This document contains no calculations or measurements, only machine-learned estimates of what each named method would give. Some random noise has been added.

The pair dissociation energy (energy needed to split the neutral pair into isolated neutral defects) that ML-estimated HSE06 assigns to the As-on-O substitution and the Si_O substitutional defect on neighbouring sites in SrTiO3 (I4/mcm) is 1.6 eV.
The ML-estimated r2SCAN+rVV10 data give the work of separation for Al3Sc(111)/anti-CdI2-type Ta2C(0001) with 6.5e14 atoms/cm² of Al between film and substrate (remark: this method has passed no lab check, and failed one on pairs that react) as about 2.5 J/m².
For SiGe, ordered as zinc blende (the real alloy is random) with the Fe interstitial sitting right next to a vacancy left by a missing Ge atom (remark: all defects neutral), the defect-defect binding energy expected from ML-estimated HSE06 is about 3.24 eV.
Within ML-estimated HSE06, the binding energy (energy released when two neutral defects form a neutral pair) for SiGe, ordered as zinc blende (the real alloy is random) containing a single Li atom replacing Si and one Cr atom in place of a host Si atom as nearest neighbours comes to 0.63 eV.
For the binding energy (drop in energy from two distant neutral defects to one neutral pair) for the O monovacancy directly beside W substituting for In in crystalline InGaZnO4, with Ga and Zn ordered in rows, the ML-estimated HSE06 value is -0.42 eV.
Result for the TiN(001)/FeB-type TiSi(210) stack with an amount of Mg equivalent to 1/3 ML between the layers (remark: not checked against measurements), ML-estimated r2SCAN level, work of separation (relaxed separated slabs minus the joined interface, per unit area, with the impurity on its preferred side): about 0.95 J/m².
Density functional theory with ML-estimated HSE06 puts the pairing energy (isolated neutral defects minus neutral pair, positive if bound) for a complex of Si at a site normally held by O and Zn at an interstitial site at nearest-neighbour separation in bixbyite Sc2O3 at about 3.9 eV.
If ML-estimated HSE06 is used for one Sb atom in place of a host P atom next to an interstitial N atom in zinc-blende InP (remark: all defects neutral), the resulting defect-pair binding energy is 0.41 eV.
For the total association energy (energy released when the vacancy and all dopants come together, all species neutral) of a complex of one vacancy and three Se and one Al on adjoining lattice sites in Ge (Fd-3m), ML-estimated HSE06 yields 6.50 eV.
If ML-estimated r2SCAN is used for the Ru_i defect placed at the amorphous SiO2-on-Ge(001) interface (remark: an idealized interface; a learned potential made the glass), the resulting interface segregation energy (lowest-energy interface site minus semiconductor bulk site) is -0.9 eV.
Density functional theory with ML-estimated r2SCAN puts the solute segregation energy (energy with the dopant at its preferred interface site less that with it in the semiconductor) for the Co_i defect at the buried interface of W (bcc)-covered Si(110) (remark: an idealized interface) at -2.1 eV.
